Estimates, from a fitted model

Columns: ML-estimated static dielectric constant; ML-estimated enthalpy of formation ΔH_f [eV atom⁻¹]; ML-estimated melting temperature T_m [kelvins]; ML-estimated band gap [electronvolts]
SrSn(GeO$_{3}$)$_{3}$ 9, -2.19, 1700, 4.64
CrFeO4 13, -1.72, 1330, 1.16
CuO$_{5}$SiSn 8, -2.09, 1678, 3.22
SrTa$_{2}$O$_{3}$(PO$_{4}$)$_{2}$ 26, -2.96, 1719, 4.05
YTiNbO$_{6}$ 25, -3.37, 2040, 3.62
Al$_{0.6}$B$_{0.4}$N 9, -1.41, 1931, 5.91